crystal, space group, theory, remark, predicted bandgap energy [eV]
Nd2PaS5, #62, ML-HSE06, 4f levels left out, 1.23
TeMoO6, #57, ML-GW (G₀W₀@r2SCAN), -, 3.62
BaCaAu4O8, #88, ML-G0W0 with spin-orbit coupling, -, 3.31
LaMn3AlN4, #88, ML-GW (G₀W₀@r2SCAN), -, 1.05
CaAgCu2F8, #82, ML-HSE06, -, 1.72
ZnSc2O4, #227, ML-HSE06, -, 4.88
GeSb4S7, #164, ML-HSE06, -, 0.70
Mg3IrO6, R3, ML-HSE06, -, 1.90
ZnGa2N3, #11, ML-DD-r2SCANH with spin-orbit coupling, -, 1.63
Na2HfSeS2, #63, ML-HSE06, -, 2.55
BaSrYAlSe5, #46, ML-HSE06, -, 2.25
BeSiP2, #13, ML-HSE06, -, 1.57
Sr6Li9CrN8, P63/mcm, ML-HSE06, -, 1.76
MgGe3Cu5O16, P1, ML-HSE06, -, 1.38
KRb3Ga20S32, #121, ML-HSE06, -, 3.14
Cu3AlTe4, P-43m, ML-HSE06, -, 0.00
AcInS2, #38, ML-HSE06, -, 0.64
Ag2RhSiSe5, P21, ML-HSE06, -, 0.00
Mg2CdTe3, #58, ML-HSE06, -, 2.72
Ba2Nd2Co4O11, #10, ML-HSE06, 4f levels left out, 0.00
Ir2VC3, #164, ML-HSE06, -, 0.00
YAl3Te6, P21/m, ML-DD-RSH-CAM with spin-orbit coupling, -, 0.75
BaRuMnO4, #107, ML-HSE06, -, 0.26
CdHfN2, #141, ML-HSEsol, -, 1.72